Estimates, from a fitted model

For each compound: ML-estimated formation enthalpy [eV/atom]; ML-estimated coefficient of thermal conductivity [W/(m K)]; ML-estimated average atomic volume [Å³]; ML-estimated rigidity modulus [GPa]; ML-estimated melting temperature [K]
Ta8Zr3, -0.03 18 19.52 38.9 2400
Li3Sb2B, -0.34 3.9 19.93 17.8 920
PS2, -0.31 4.2 24.1 8.8 660
Bi6TeO12, -1.24 1.3 15.35 32.3 1200
LiHCl2, -1.39 1.7 17.96 9.2 370
YbO2 (ytterbium dioxide), -3.15 5.8 12.00 69 2200
ISr, -1.59 12 39.3 10.2 1200
Gd2BiPSO6, -2.77 1.6 15.00 42.0 1600
Na3Pr4N5O12, -1.79 1.6 14.11 23.3 1000
PZn3As, -0.32 2.7 19.07 35.1 1300
Ca2Pd0.4Pt0.6C2, -0.43 3.0 18.29 34.2 1500
Rb2WI6 [Fm-3m], -0.86 0.63 40.2 5.8 810
CNb2, -0.60 38 13.89 111 2800
CoH6NO7, -0.83 1.5 9.11 13.4 470
CoH2 [Ibam], 0.04 24 5.84 63 850
NaCsTe2, -0.94 0.54 40.4 7.9 860